Estimates for ideal, clean interfaces

Crystal & Method & Remark & Work of separation W_sep [J m⁻²] \\
\hline
Fe3Al2Si4(001)/Sr(10-10) interface & ML-r²SCAN+rVV10 & - & 2.27 \\
Hf3Ge(100)/MgSe(100) interface & ML-r²SCAN+rVV10 & this method failed a lab check: work of separation & 1.69 \\
NbP(103)/Ti3B4(001) interface & ML-r²SCAN+rVV10 & - & 3.49 \\
Fm-3m Pd(111) on Pm-3m TmTl(111) & ML-r²SCAN+rVV10 & - & 3.66 \\